Estimated by a model fitted to DFT

## ZnTe, Cr interstitial, q = 0, zinc-blende
estimated r2SCAN results
migration barrier: 0.52 eV

## InGaZnO4 (P2/m), calcium migration by the interstitial mechanism, ordered crystalline, charge +2
surrogate r2SCAN results
migration barrier: 1.08 eV

## GeO2 (P3121), C migration by the vacancy mechanism, α-quartz, on O's site, paired with a vacancy of O, charge 0
ML-estimated HSE06 results
migration barrier: 3.1 eV

## 3C-SiC, Co_Si-V_Si pair in the 0 charge state
ML-HSE06 results
diffusion barrier: 4.74 eV

## HfZrO4, interstitial Fe atoms, q = +1, ordered ferroelectric
ML-predicted r2SCAN results
migration enthalpy: 1.95 eV

## YOF, diffusing Zr interstitials carrying total charge +2, rhombohedral
ML-predicted HSE06 results
migration barrier: 2.08 eV

## LiTaO3 (R3c), interstitial As diffusion, rhombohedral, charge -1
ML-HSE06 results
migration barrier: 0.72 eV

## bulk 2H-molybdenum disulfide (P6_3/mmc), vanadium interstitial migration, 2+ charge state
ML-predicted r2SCAN results
migration barrier: 1.44 eV